A fitted model's guesses for known or invented materials

Calculations on La$_{3}$AlC$_{3}$ [Pnma] with ML-r2SCAN yield an incompressibility of 67 GPa.
With ML-r²SCAN with HSE06's shift, we obtain for amorphous Bi69Sn20W11 oxide (remark: a learned potential made the glass; this method failed a lab check) a predicted Tauc gap of 3.30 eV.
With ML-r2SCAN, we obtain for the MoSi$_{2}$/α-Ga$_{2}$O$_{3}$ (11$\bar{2}$0) interface an interfacial energy σ of -0.64 J/m^2.
Calculations on N on O's site in TiO2 [P42/mnm] (in the growth that favours it most) with ML-r²SCAN with HSE06 band edges (remark: further charges may be stable) yield a formation energy with the Fermi level at midgap of 2.10 eV.